| compound | theory | remark | work of separation [J m-2] |
|---|---|---|---|
| NbP(101) (I4$_1$md) deposited on CsF(110) (Fm$\bar{3}$m), lattice match 3 | ML-r2SCAN+rVV10 | this method failed a lab check | 0.81 |
| Pnma GaO2H(100) on P63/mmc CrSb(10-11) | ML-r2SCAN+rVV10 | this method failed a lab check | 1.09 |
| In(110) (I4/mmm) deposited on Ba$_2$ZnN$_2$(001) (I4/mmm) | ML-r2SCAN+rVV10 | this method failed a lab check | 0.99 |
| MoS$_2$(0001) (R3m) deposited on ZnSiN$_2$(010) (Pna2$_1$) | ML-r2SCAN+rVV10 | this method failed a lab check | 0.39 |
| Au(111) (Fm$\bar{3}$m) deposited on La$_2$O$_2$S(0001) (P$\bar{3}$m1) | ML-r2SCAN+rVV10 | this method failed a lab check | 0.83 |
| Co$_2$FeGa(100) (Fm$\bar{3}$m) deposited on BN(110) (F$\bar{4}$3m) | ML-r2SCAN+rVV10 | this method failed a lab check | 2.46 |
| CoF$_2$(100) (P4$_2$/mnm) deposited on SnO$_2$(110) (P4$_2$/mnm) | ML-r2SCAN+rVV10 | this method failed a lab check | 1.90 |
| NbIr$_3$(100) (Pm$\bar{3}$m) deposited on TiB$_2$(10$\bar{1}$2) (P6/mmm) | ML-r2SCAN+rVV10 | this method failed a lab check | 5.26 |
| HfGeTe$_4$(010) (Cmc2$_1$) deposited on BiTaO$_4$(010) (Pnna) | ML-r2SCAN+rVV10 | this method failed a lab check | 0.25 |
| Fm-3m Ir(111) on P-4m2 AlInAs2(100) [zincblende (110)] | ML-r2SCAN+rVV10 | this method failed a lab check | 2.76 |
| PbClF(001) (P4/nmm) deposited on BaTiO$_3$(110) (P4mm) | ML-r2SCAN+rVV10 | this method failed a lab check | 0.84 |
| Bi$_2$O$_3$(010) (P2$_1$/c) deposited on AlGaN$_2$(100) (Pmc2$_1$) [wurtzite (11-20)] | ML-r2SCAN+rVV10 | this method failed a lab check | 1.47 |